Machine-learning estimates, not calculations

When diffusion of interstitial germanium in rhombohedral LiO3Ta [No. 161] (net charge +4) is calculated with ML-estimated DFT-r2SCAN, the migration barrier is 2.63 eV.